Surrogate-model predictions

Compound	Space group	Case	Theory	Remark	Result
AlN	-	substitutional Sn on the Al site neighboring interstitial O	surrogate DFT-HSE06	shallow levels aren't counted	(+/−) thermodynamic transition level above the valence band edge 2.4 eV
CuAu-I ordered InGaAs2	P-4m2	substitutional Sr on the Ga site neighboring an In vacancy, atomically ordered alloy	surrogate DFT-HSE06	shallow levels aren't counted	acceptor ionization energy (0/−) 0.37 eV
monoclinic ZrO2	P21/c	Ba on Zr's site next to interstitial H	ML-predicted DFT-HSE06	shallow levels aren't counted	(+/−) thermodynamic transition level above the valence band edge 1.44 eV
β-Ga2O3	-	substitutional W on the Ga site neighboring a Ga vacancy	ML-estimated DFT-HSE06	shallow levels aren't counted	acceptor ionization energy (0/−) 2.74 eV
cubic Y2O3	-	substitutional Si on the O site neighboring interstitial Li	estimated DFT-HSE06	shallow levels aren't counted	(5+/3+) thermodynamic transition level above the valence band edge 2.32 eV
2H-WS2	P63/mmc	Ge on W's site next to In on W's site	ML-DFT-HSE06	shallow levels aren't counted	(2−/3−) thermodynamic transition level above the valence band edge 1.06 eV
diamond cubic Si	Fd-3m	Ag on Si's site next to interstitial Co	ML-predicted DFT-HSE06	shallow levels aren't counted	acceptor ionization energy (0/−) 0.8 eV
GaN	-	substitutional Ba on the Ga site neighboring interstitial Li	estimated DFT-HSE06	shallow levels aren't counted	(+/0) thermodynamic transition level above the valence band edge 0.67 eV
baddeleyite-type HfO2	-	substitutional F on the O site neighboring interstitial C	ML-predicted DFT-HSE06	shallow levels aren't counted	(−/2−) thermodynamic transition level above the valence band edge 4.76 eV
monoclinic HfZrO4	Pc	substitutional La on the Zr site neighboring substitutional Sr on the Zr site, atomically ordered alloy	surrogate DFT-HSE06	shallow levels aren't counted	(+/0) thermodynamic transition level above the valence band edge 0.6 eV
GaP	-	substitutional La on the Ga site neighboring substitutional Zn on the Ga site	surrogate DFT-HSE06	shallow levels aren't counted	acceptor ionization energy (0/−) 0.13 eV
tetragonal ZrSiO4	I4_1/amd	substitutional Sc on the Si site neighboring interstitial Cl	surrogate DFT-HSE06	shallow levels aren't counted	(+/0) thermodynamic transition level above the valence band edge 0.86 eV
bixbyite In2O3	Ia-3	Mo on In's site next to interstitial N	ML-predicted DFT-HSE06	shallow levels aren't counted	(2+/+) thermodynamic transition level above the valence band edge 2.07 eV
α-SnO	P4/nmm	Mo on Sn's site next to Te on O's site	estimated DFT-HSE06	shallow levels aren't counted	(+/0) thermodynamic transition level above the valence band edge 0.46 eV
zinc-blende GaAs	F-43m	C on Ga's site next to Cu on Ga's site	estimated DFT-HSE06	shallow levels aren't counted	acceptor ionization energy (0/−) 0.29 eV
β-Si3N4	P6_3/m	substitutional K on the Si site neighboring substitutional Zr on the Si site	ML-estimated DFT-HSE06	shallow levels aren't counted	acceptor ionization energy (0/−) 1.17 eV
α-quartz GeO2	P3121	Al on Ge's site next to C on Ge's site	ML-predicted DFT-HSE06	shallow levels aren't counted	(+/0) thermodynamic transition level above the valence band edge 0.79 eV
4H-SiC	-	substitutional Cl on the Si site neighboring interstitial O	surrogate DFT-HSE06	shallow levels aren't counted	(3+/+) thermodynamic transition level above the valence band edge 0.14 eV
anatase TiO2	I41/amd	Mg on Ti's site next to Zr on Ti's site	estimated DFT-HSE06	shallow levels aren't counted	(0/2−) thermodynamic transition level above the valence band edge 1.16 eV
quartz (SiO2)	P3_221	substitutional Ag on the Si site neighboring substitutional P on the Si site	ML-predicted DFT-HSE06	shallow levels aren't counted	(+/0) thermodynamic transition level above the valence band edge 0.96 eV
InP	-	substitutional Ga on the In site neighboring substitutional O on the P site	ML-DFT-HSE06	shallow levels aren't counted	acceptor ionization energy (0/−) 1.3 eV
A-type La2O3	-	La vacancy neighboring interstitial Cu	ML-DFT-HSE06	shallow levels aren't counted	(−/2−) thermodynamic transition level above the valence band edge 2.7 eV
α-Al2O3	-	substitutional As on the O site neighboring substitutional S on the O site	estimated DFT-HSE06	shallow levels aren't counted	(+/0) thermodynamic transition level above the valence band edge 3.25 eV
diamond (C)	-	substitutional S impurity neighboring interstitial Li	ML-predicted DFT-HSE06	shallow levels aren't counted	(2+/+) thermodynamic transition level above the valence band edge 1.62 eV